Rough figures, taken from calculations and perturbed at random

Task: estimate the approximate HSE06 result for a pair made of a Sn-for-Hf substitution and a Ti-for-Hf substitution in monoclinic hafnium oxide.
Answer: charge-state transition level (-/3-) under the CBM 1.33 eV